Machine-learning estimates, not calculations

crystal & theory & remark & work of separation per unit area [J m⁻²] \\
\hline
hexagonal Ti₂GaC(0001) on top of cubic NaCl(100) & ML-predicted r²SCAN+rVV10 & this method failed a lab check: work of separation & 0.65 \\
cubic InP(110) on top of tetragonal PbClF(001) & ML-predicted r²SCAN+rVV10 & - & 0.4 \\